Output of a DFT surrogate for materials that may not exist (not simulated directly):

## PrLuCF₂ in #164
ML-r2SCAN shifted to the HSE06 gap results
long-wavelength limit of the optical refractive index n∞: 2.64

## Ga2CrF5 in P-1
ML-r2SCAN+U shifted to the HSE06 gap results
long-wavelength limit of the optical refractive index n∞: 2.00

## CsK₃Y₂S₅ in #8
ML-r2SCAN shifted to the HSE06 gap results
long-wavelength limit of the optical refractive index n∞: 2.03

## C₂H₄O₂SeS in #7
ML-r2SCAN+rVV10 shifted to the HSE06 gap results
long-wavelength limit of the optical refractive index n∞: 1.86

## CaMg₂F₆ in #136
ML-r2SCAN shifted to the HSE06 gap results
long-wavelength limit of the optical refractive index n∞: 1.391

## MoO3 in P4/nmm
ML-r2SCAN shifted to the HSE06 gap results
long-wavelength limit of the optical refractive index n∞: 2.54

## sodium lanthanum oxide in #166
ML-r2SCAN shifted to the HSE06 gap results
long-wavelength limit of the optical refractive index n∞: 1.85

## Na₃GaNi₂SnF₁₄ in #1
ML-r2SCAN+U shifted to the HSE06 gap results
long-wavelength limit of the optical refractive index n∞: 1.441

## Sr2GaO3Br in P4/nmm
ML-r2SCAN+rVV10 shifted to the HSE06 gap results
long-wavelength limit of the optical refractive index n∞: 1.89

## tantalum pentafluoride in #87
ML-r2SCAN+rVV10 shifted to the HSE06 gap results
long-wavelength limit of the optical refractive index n∞: 1.551

## SbAsS3 in P-1
ML-r2SCAN shifted to the HSE06 gap results
long-wavelength limit of the optical refractive index n∞: 2.84

## SrNp₂Fe₂As₄O₁₉ in #2
ML-r2SCAN+U shifted to the HSE06 gap results
long-wavelength limit of the optical refractive index n∞: 1.88